Hf in P6/mmm, isolated Pt solute atom by ML-r²SCAN → heat of solution from its element -1.0 eV
KNbO₃/AgTa₀.₅Nb₀.₅O₃ heterojunction on a (001) SrTiO₃ substrate by an ML model of a dielectric-dependent hybrid + SOC (remark: this method failed a lab check) → electron barrier from the first layer into the second 0.4 eV
a-Ta₀.₉Nb₀.₁O₂.₁₄N₀.₂₄/4H-SiC by ML-r²SCAN with hybrid band edges (remark: a learned potential made the glass; this method failed a lab check) → electron barrier 0.0 eV
CaV₂FeSb₂F₁₂ in P1̄ by ML-r²SCAN+U and HSE06 → electronic permittivity 2.8
La₂Co₂₄CuNi₃₁ in P3̄m1 by ML-r²SCAN → formation energy 0.0 eV per atom
IrO₂ (110)–ML MoSi₂N₄ interface by ML-r²SCAN+rVV10 with HSE06 band edges (remark: this method failed a lab check) → electron barrier 1.6 eV
Tl₂Si₃CrF₁₂ in P2₁ by ML-r²SCAN+U → formation energy -2.9 eV per atom
a-GeAsTe (atomic ratio Ge:As:Te = 52:27:21) by ML-r²SCAN with HSE06's shift (remark: a learned potential made the glass; this method failed a lab check) → predicted Tauc gap 0.4 eV
Y3U2Ru4 in C2/m by ML-r²SCAN → bulk modulus 105 GPa
I4/mcm Mo2B(001) on P42/mnm GeO2(100) by ML-r²SCAN+rVV10 with HSE06 band edges (remark: this method failed a lab check) → electron barrier 0.0 eV
CdAs₂O₆ (101̄2) (P3̄1m) on top of Ag₂SO₄ (001) (Fddd) by ML-r²SCAN+rVV10 with HSE06 band edges → valence offset (film less substrate) -1.6 eV
La₄Sc₂Mo₂N₇ in P4̄2m, (103) surface by an ML model of the study of adsorption in HSE06 (starting from r²SCAN+rVV10's structures) → adsorption energy of CO by HSE06 -2.6 eV
ZrSb2 in P4/nmm, (102) surface by ML-r²SCAN → adsorption energy of S by r2SCAN -1.7 eV
Al2GaTe3 in R3m, (11-20) surface by ML-r²SCAN+rVV10 → ionization potential 5.1 eV
In(101) on BaO-ended BaSnO3(001) (cubic perovskite structure) by ML-r²SCAN+rVV10 with HSE06 band edges → electron barrier -0.5 eV
Ca2LaAg6 in P6/mmm by ML-r²SCAN, quasi-harmonic to first order → mean linear thermal expansion at 300 K by r2SCAN 18 10⁻⁶/K
I-4 Ni3P(110) on I4/mmm Ba2ZnN2(110) by ML-r²SCAN+rVV10 with HSE06 band edges (remark: this method failed a lab check) → electron barrier 0.1 eV
Cs₂NaAmBr₆ in Fm3̄m, neutral vacant Na site (VNa), Na-rich by ML-r²SCAN+rVV10 → formation energy 4.0 eV
Al₂Si in Pmma, (001) surface by ML-RPBE → adsorption energy of O by RPBE -1.2 eV
β-Al1.5Ga0.5O3/β-Al0.25In0.5Ga1.25O3 on β-Ga2O3(−201) by an ML model of a dielectric-dependent hybrid + SOC (remark: this method failed a lab check) → electron barrier from the first layer into the second -1.3 eV
Zn₈CdHg₇Te₁₆ in Pm by ML-HSE → predicted band gap 1.0 eV
Rb2MnHgCl6 in Fm-3m by ML-HSE → predicted band gap 1.6 eV
IrSn2 on InAlAs2(001) by ML-r²SCAN with HSE06 band edges (remark: this method failed a lab check) → electron barrier 0.6 eV
ordered Ga₀.₅Al₀.₅Sb in I4̄2d, Cr on the Ga site (CrGa) by ML-HSE (remark: further charges may be stable) → transition level above valence band (+1/0) 0.0 eV
bilayer As₂S₃ by ML-r²SCAN+rVV10 (remark: this method failed a lab check) → work of separation 0.26 J/m²
La₂TcAs₂ in P31m by ML-r²SCAN+rVV10 → predicted band gap 0.0 eV
AlSb (110) covered by Mo₃Ge by ML-r²SCAN → interface energy 1.4 J/m²
a-Si₂₆.₇Mg₉.₉O₆₃.₄ by an ML model of a learned potential → density 2.4 g/cm³
Au (001)/ScN (001) interface by ML-r²SCAN+rVV10 with HSE06 band edges → electron barrier 0.2 eV
CdBr₂ in R3̄m by ML-r²SCAN and r²SCAN+rVV10 → static dielectric constant 7
C₆H₁₆CdN₂O₁₁ in C2/c by ML-r²SCAN+rVV10 → predicted band gap 4.8 eV
Pb (001)/V₂C (111) interface by ML-r²SCAN+rVV10 (remark: this method failed a lab check) → work of separation 2.0 J/m²